1. orthorhombic FrTl₃Cl₄ [Cmmm, no. 65]: ML-r2SCAN+rVV10 estimated VBM–CBM gap 3.03 eV
2. Si₀.₅₉₃₇₅Ge₀.₂₈₁₂₅Sn₀.₁₂₅/Si₀.₂₁₈₇₅Ge₀.₆₈₇₅Sn₀.₀₉₃₇₅ grown on Si(001): ML-HSE06+SOC (remark: this method failed a lab check) hole barrier from the first layer into the second layer -0.32 eV